Predictions of a model fitted to DFT for real and hypothetical materials

* glassy Pb92H8 (2.281 g/cm3): ML-DFT (r2SCAN) (remark: a learned potential made the glass) ε(0) 24.0
* amorphous Al78Ba22 oxynitride with 30% N: ML-DFT (r2SCAN) (remark: a learned potential made the glass) ε(0) 10.8
* glassy Al0.48Si0.44Ta0.08O1.67N0.09: ML-DFT (r2SCAN) (remark: a learned potential made the glass) ε(0) 6.64
* amorphous Si45N55 at 2.717 g/cm³: ML-DFT (r2SCAN) (remark: a learned potential made the glass) ε(0) 8.2